{"formula": "Ca(111) on corundum-type Al2O3(11−20)", "xc": "ML-r²SCAN+rVV10", "remark": "this method failed a lab check", "reversible work per unit area to separate the interface into two free surfaces [J/m^2]": 1.57}
{"formula": "Cu(111) on α-cristobalite-type SiO2(001)", "xc": "ML-r²SCAN+rVV10", "remark": "this method failed a lab check", "reversible work per unit area to separate the interface into two free surfaces [J/m^2]": 1.62}
{"formula": "CuAu(101) on S-ended Ti2SC(0001) (211 MAX structure)", "xc": "ML-r²SCAN+rVV10", "remark": "this method failed a lab check", "reversible work per unit area to separate the interface into two free surfaces [J/m^2]": 1.58}
{"formula": "Bi(0001) on CaTiO3(100)", "xc": "ML-r²SCAN+rVV10", "remark": "this method failed a lab check", "reversible work per unit area to separate the interface into two free surfaces [J/m^2]": 0.35}
{"formula": "Cu3Au(111) on 4H-type SiC(11−20)", "xc": "ML-r²SCAN+rVV10", "remark": "this method failed a lab check", "reversible work per unit area to separate the interface into two free surfaces [J/m^2]": 2.50}
{"formula": "Pt(111) on OsB2(210)", "xc": "ML-r²SCAN+rVV10", "remark": "this method failed a lab check", "reversible work per unit area to separate the interface into two free surfaces [J/m^2]": 3.74}
{"formula": "Mo(110) on MgSiN2(010)", "xc": "ML-r²SCAN+rVV10", "remark": "this method failed a lab check", "reversible work per unit area to separate the interface into two free surfaces [J/m^2]": 2.57}
{"formula": "NiAl(110) on Mo2N(001)", "xc": "ML-r²SCAN+rVV10", "remark": "this method failed a lab check", "reversible work per unit area to separate the interface into two free surfaces [J/m^2]": 3.04}